Ni₈PdMn₃Ir₄O₃₂(210) surface [P2] by an ML model of the study of adsorption in HSE06+D4 (starting from r2SCAN's structures) -> H* adsorption energy ΔE_ads (hybrid DFT, HSE06+D4) -2.33 eV
SiGe (Ge content 84.375%)/InAlAs (In content 75%) interface, (001) orientation, at the in-plane lattice constant of Ge by ML-HSE06 + SOC (remark: this method failed a lab check) -> conduction band offset of In₀.₇₅Al₀.₂₅As with respect to Si₀.₁₅₆₂₅Ge₀.₈₄₃₇₅ -0.24 eV
Cs₃Mg₃Ge₃Ir₂I₂₁(010) surface [Amm2] by ML-DFT (r2SCAN) -> surface formation energy 0.07 J m-2
Ba₂Te₂S₅(110) surface [Cmc2₁] by ML-r2SCAN+rVV10 -> ionization potential 4.82 eV